Compound	Space group	Method	Remark	Result
monoclinic In2 O5 Sn1 Sr4	#14	ML-r²SCAN	without LO-TO splitting	highest optical phonon frequency at Γ 540 cm^-1
H-doped Ag at 900 K	-	ML-r²SCAN	-	intergranular segregation free energy 0.01 eV
a-Te₆₅Ge₂₃Se₁₂	-	ML-r²SCAN	a learned potential made the glass	static dielectric constant 23.8
tetragonal Au1 La1 Mg4 Sr2	#123	ML-r²SCAN	-	plasma frequency 3.38 eV